Output of a DFT surrogate.

## Al3Sc(111) on CoSi(110) (FeSi structure)
ML-r2SCAN+rVV10 results
remark: this method failed a lab check
ideal work of separation (W_sep): 2.62 J m⁻²

## Cd(0001) deposited on CoSi(001)
ML-r2SCAN+rVV10 results
remark: this method failed a lab check
ideal work of separation (W_sep): 1.69 J m⁻²

## TiN(001) deposited on OsB2(110)
ML-r2SCAN+rVV10 results
remark: this method failed a lab check
ideal work of separation (W_sep): 2.10 J m⁻²

## Ni(001) on CoSi(001) (FeSi structure)
ML-r2SCAN+rVV10 results
remark: this method failed a lab check
ideal work of separation (W_sep): 4.30 J m⁻²

## Pt(111) deposited on RuB2(110)
ML-r2SCAN+rVV10 results
remark: this method failed a lab check
ideal work of separation (W_sep): 4.22 J m⁻²

## Ga(010) deposited on MgF2(100)
ML-r2SCAN+rVV10 results
remark: this method failed a lab check
ideal work of separation (W_sep): 0.23 J m⁻²

## Na(110) deposited on YAlO3(010)
ML-r2SCAN+rVV10 results
remark: this method failed a lab check
ideal work of separation (W_sep): 1.71 J m⁻²

## Co(0001) deposited on CaO(001)
ML-r2SCAN+rVV10 results
remark: this method failed a lab check
ideal work of separation (W_sep): 0.98 J m⁻²

## K(110) on LiYF4(112) (scheelite structure)
ML-r2SCAN+rVV10 results
remark: this method failed a lab check
ideal work of separation (W_sep): 0.25 J m⁻²

## K(110) deposited on YPO4(100)
ML-r2SCAN+rVV10 results
remark: this method failed a lab check
ideal work of separation (W_sep): 0.46 J m⁻²

## Ni(001) deposited on C54-type TiSi2(010)
ML-r2SCAN+rVV10 results
remark: this method failed a lab check
ideal work of separation (W_sep): 4.41 J m⁻²

## Pt3Sn(111) deposited on baddeleyite-type ZrO2(111)
ML-r2SCAN+rVV10 results
remark: this method failed a lab check
ideal work of separation (W_sep): 0.99 J m⁻²